Machine-learning estimates, not calculations

* CuAu-I ordered In0.5Ga0.5As, magnesium–antimony defect pair (MgGa–SbIn), alloy in an ordered configuration: ML-hybrid DFT (HSE06) binding energy (positive = bound) for Mg_Ga (q = -1) + Sb_In (q = +2) ⇌ (Mg_Ga–Sb_In) (q = +1) 0.52 eV
* rutile TiO2, carbon–copper defect pair (C_O–Cu_i): ML-estimated hybrid DFT (HSE06) binding energy (positive = bound) for Fermi level at the host's own trapped hole's level -0.42 eV
* fcc Cu [Fm-3m], vacancy-assisted diffusion of substitutional sulfur on copper sites: ML-predicted DFT (r2SCAN) migration barrier 0.75 eV
* α-BeO, copper–fluorine defect pair (Cu_i–F_i): ML-predicted hybrid DFT (HSE06) binding energy (positive = bound) for Fermi level at the conduction band minimum 0.01 eV
* zinc blende ZnS, silver–nitrogen defect pair (Ag_Zn–N_i): ML-hybrid DFT (HSE06) binding energy (positive = bound) for Ag_Zn (q = -1) + N_i (q = -1) ⇌ (Ag_Zn–N_i) (q = -2) -0.37 eV
* hafnon (HfSiO4), fluorine–strontium defect pair (FO–SrSi): ML-predicted hybrid DFT (HSE06) (remark: shallow levels aren't counted) charge-state transition level (+/0) referenced to the VBM 1.65 eV
* ZB GaAs, phosphorus–lithium defect pair (P_Ga–Li_i): estimated hybrid DFT (HSE06) binding energy (positive = bound) for neutral defects 0.39 eV
* 4H-SiC [P6_3mc], vacancy-assisted diffusion of substitutional hafnium on carbon sites, q = +2: surrogate DFT (r2SCAN) migration barrier 5.8 eV